Surrogate-model predictions

[ML-predicted r2SCAN+rVV10] film of Ti5Si3(0001) [P63/mcm] on NdAlO3(01-12) [R-3c] (remark: this method failed a lab check: work of separation): separation work = 2.1 J m⁻²
[ML-predicted r2SCAN+rVV10] film of Pd3Sn(100) [Pm-3m] on SrNb4O6(001) [P4/mmm]: separation work = 1.7 J m⁻²